Predictions of a model fitted to DFT (not calculations)

Crystal  Method  Remark  Work of separation [J/m²]
interface between cobalt(0001) and sodium tantalate (010)  ML-r²SCAN+rVV10  this method failed a lab check  0.72
interface between aluminum(001) and O-terminated PtCoO2(0001)  ML-r²SCAN+rVV10  this method failed a lab check  4.35
Na(110) on LiF(110) (rock salt structure)  ML-r²SCAN+rVV10  this method failed a lab check  0.31
CuAu(101) on Sr-ended SrSnO3(010) (orthorhombic perovskite structure)  ML-r²SCAN+rVV10  this method failed a lab check  0.82
Cu(001) on Ti5Si3(10−10) (Mn5Si3 structure)  ML-r²SCAN+rVV10  this method failed a lab check  3.50
interface between nickel(001) and lithium oxide (111)  ML-r²SCAN+rVV10  this method failed a lab check  0.92
interface between tin(100) and SnO2-terminated barium stannate (001)  ML-r²SCAN+rVV10  this method failed a lab check  1.05
Hf(0001) on MgB2(10−11) (aluminium diboride structure)  ML-r²SCAN+rVV10  this method failed a lab check  3.58
Be(0001) on HfN(110) (rock salt structure)  ML-r²SCAN+rVV10  this method failed a lab check  3.20
interface between antimony(0001) and Ca-terminated calcium stannate (010)  ML-r²SCAN+rVV10  this method failed a lab check  0.38
interface between chromium(110) and cuprous oxide (111)  ML-r²SCAN+rVV10  this method failed a lab check  3.19
interface between Cu3Au(111) and Ca-terminated calcium titanate (010)  ML-r²SCAN+rVV10  this method failed a lab check  0.92